Properties predicted by machine learning (not first-principles results):

When the (001) surface of CaLaRu2Ge2 (Pmma) is calculated with ML-DFT-r2SCAN, the work function is 2.3 eV.
When the orthorhombic AlInN2 (010) [wurtzite (10-10)]/orthorhombic Sr3P4 (100) heterojunction, fit 3 is calculated with ML-r2SCAN+rVV10 with HSE06 band edges, the valence offset (film less substrate) is -1.2 eV.
When the (001) facet of GdNiGe2 (gadolinium nickel germanide) (Cmcm) is calculated with ML-DFT-r2SCAN, the surface energy is 1.1 J/m².
When an amorphous SiO2/HfO2 gate stack with 75% Ba–25% In oxide dipole layer is calculated with ML-DFT-r2SCAN (remark: a learned potential made the glass; this method failed a lab check; the HfO2 is largely crystalline), the threshold shift is -1.15 V.